{"formula": "Al0.5Ga0.5Sb/Al0.125Ga0.875As0.375Sb0.625 interface, pseudomorphic on In0.1875Al0.8125Sb(001)", "xc": "ML-HSE06 + SOC", "remark": "this method failed a lab check", "valence band lineup (first layer measured from the second layer) [eV]": -0.18}
{"formula": "In0.875Ga0.125As/AlAs0.5Sb0.5 interface, pseudomorphic on GaAs(001)", "xc": "ML-HSE06 + SOC", "remark": "this method failed a lab check", "valence band lineup (first layer measured from the second layer) [eV]": 0.08}
{"formula": "Al0.5Ga0.5As/ZnSe interface, pseudomorphic on Ge(110)", "xc": "ML-HSE06 + SOC", "remark": "this method failed a lab check", "valence band lineup (first layer measured from the second layer) [eV]": 0.76}
{"formula": "In0.1875Al0.8125As0.1875Sb0.8125/InP on InP(001)", "xc": "ML-HSE06 + SOC", "remark": "this method failed a lab check", "valence band lineup (first layer measured from the second layer) [eV]": 0.91}
{"formula": "In0.0625Al0.9375N/In0.125Al0.8125Ga0.0625N interface, pseudomorphic on GaN(10−10)", "xc": "ML-HSE06 + SOC", "remark": "this method failed a lab check", "valence band lineup (first layer measured from the second layer) [eV]": -0.17}
{"formula": "Al0.75Ga0.25As0.75Sb0.25/In0.3125Al0.5625Ga0.125As interface, pseudomorphic on GaAs0.375P0.625(001)", "xc": "ML-HSE06 + SOC", "remark": "this method failed a lab check", "valence band lineup (first layer measured from the second layer) [eV]": 0.26}
{"formula": "In0.3125Ga0.6875As0.25Sb0.75/AlAs0.125Sb0.875 interface, pseudomorphic on GaSb(001)", "xc": "ML-HSE06 + SOC", "remark": "this method failed a lab check", "valence band lineup (first layer measured from the second layer) [eV]": 0.43}
{"formula": "In0.8125Ga0.1875As/In0.5Al0.5P interface, pseudomorphic on InAs(001)", "xc": "ML-HSE06 + SOC", "remark": "this method failed a lab check", "valence band lineup (first layer measured from the second layer) [eV]": 0.35}